1. YAl₇N₈ in Cm, Al vacancy: ML-r2SCAN with HSE06 band edges (remark: further charges may be stable) transition level above valence band (+1/0) 1.19 eV
2. Ac₃B₅O₁₂ in Pmna, O interstitial: ML-DD-RSH-CAM (remark: further charges may be stable) transition level above valence band (+1/0) 1.93 eV
3. Er₂MgSe₄ spinel, Cr at the Mg position: ML-HSE06 hybrid DFT (remark: further charges may be stable; 4f levels left out) transition level above valence band (+1/0) 0.42 eV
4. lanthanum fluoride selenide (LaSeF) in P6₃/mmc, Zr at the La position: ML-r2SCAN with HSE06 band edges (remark: further charges may be stable) transition level above valence band (+1/0) 2.30 eV